# ML estimates for known or invented materials

ML-RPBE gives the (110) facet of Ga1 Nb5 V4 [P4/mmm] an O adsorption energy (RPBE) of -2.4 eV.
ML-r2SCAN predicts that Na4 O4 Pb1 [I4₁/amd] has an ε_∞ (r2SCAN) of 3.3.
an ML model of the study of a defect (r²SCAN+rVV10, against HSE06's band edges) predicts that an Oᵢ center in Cs2 Se2 [Immm] (remark: further charges may be stable) has a defect formation energy at mid-gap under the most favorable growth conditions of 0.9 eV.
ML-r2SCAN predicts that Ag4 O3 [I4₁/amd] has a formation energy of -0.1 eV/atom.
ML-r²SCAN+rVV10 with HSE06 band edges predicts that Rh(100)/monolayer ZrS₃ (remark: this method failed a lab check) has a barrier height Φ_Bn of 0.3 eV.
ML-r2SCAN predicts that Fe₆₁Co₂₉Ni₁₀ amorphous alloy (remark: a learned potential made the glass) has an E_form of 0.1 eV/atom.
ML-r²SCAN+rVV10 with HSE06 band edges gives a F(S) center in Ge1 Pd1 S3 [C2/m] (remark: further charges may be stable) a trap level E_t − E_v (0/-) of 1.6 eV.
ML-r2SCAN gives a-ZrO₂ with a Mo metal gate, interfacial oxygen 4.5 nm⁻² (remark: a learned potential made the glass) a work of adhesion W_ad for rigid separation of 3.0 J m-2.
ML-r2SCAN predicts that In9 Ir2 [P2₁/c] has a plasma frequency of 3.0 eV.
ML-r2SCAN gives Ca6AgIn3 [P21/m] a predicted energy gap of 0.0 eV.
ML-r2SCAN gives a-ZrO₂ with an AgIr metal gate, interfacial oxygen 7 nm⁻² (remark: a learned potential made the glass; this method failed a lab check) a gate electrode EWF of 5.6 eV.
ML-r2SCAN predicts that the (105) facet of Ag1 Al3 Co2 Hf1 [I4mm] has a specific surface energy of 1.8 J m-2.
ML-r²SCAN with HSE06 band edges gives a Be(O) center in zinc-blende OBe (in the growth limit that most favours this defect) (remark: further charges may be stable) a ΔH_f (E_F = E_VBM + E_g/2) of 4.6 eV.
ML-r²SCAN and r²SCAN+rVV10 gives Ba3 Lu1 S4 Se2 Y1 [R3̄c] a total (electronic + ionic) dielectric constant of 14.
ML-HSE06 predicts that Sr3Y2Si3 [Pc] has a predicted energy gap of 0.2 eV.
ML-HSE06 + spin-orbit coupling predicts that the interface of Cd₀.₈₁₂₅Mg₀.₁₈₇₅Te with CdTe (substrate: Cd₀.₁₂₅Mg₀.₈₇₅Te(001)) (remark: this method failed a lab check) has a conduction band step from the first layer to the second layer of -0.2 eV.
ML-r2SCAN gives Ag4 Pt2 Sc1 Y1 [R3̄m] an incompressibility of 115 GPa.
ML-r²SCAN+rVV10 predicts that amorphous 35.1Al₂O₃·36.5TiO₂·28.4HfO₂ (remark: a learned potential made the glass) has an E_form of -3.4 eV/atom.
an ML model of a dielectric-dependent hybrid + spin-orbit coupling gives the interface of NaTa₀.₂₅Sb₀.₇₅O₃ with LaAl₀.₇₅Sc₀.₂₅O₃ (substrate: Ba₀.₅Sr₀.₅TiO₃(001)) (remark: this method failed a lab check) a conduction band step from the first layer to the second layer of 2.6 eV.
ML-HSE06 gives Br4 Cl4 Np2 S1 [P1] a predicted energy gap of 2.3 eV.
ML-PBEsol gives Cu3 Ga5 La2 [P4mm] a formation energy of -0.5 eV/atom.
ML-r2SCAN predicts that O3 Pt1 Sr1 [Pnma] (remark: without LO-TO splitting) has a highest Γ-point phonon frequency of 640 cm^-1.
ML-r2SCAN gives amorphous Sr50Si50 oxynitride with 22% N (remark: a learned potential made the glass) an E_form of -2.7 eV/atom.
ML-r2SCAN gives Zr3(PO4)4(O2)2 [R3] a valence-band hole effective mass of 15 mₑ.